Properties predicted by machine learning

ML-HSE06 run on Sm3Au3Bi4 (I-43d, #220), Sm-site Mg (remark: further charges may be stable; 4f levels left out) finished: transition level above valence band (+1/0) = 0.0 eV